Output of a DFT surrogate for possibly hypothetical materials (not first-principles results).

crystal; space group; functional; result
Ga7CoCu3Ni3(10-11) surface; R-3m, #166; ML-r2SCAN; WF 4.56 eV
Eu2GeSe4; Pm; ML-G0W0 with spin-orbit coupling; estimated band gap 1.03 eV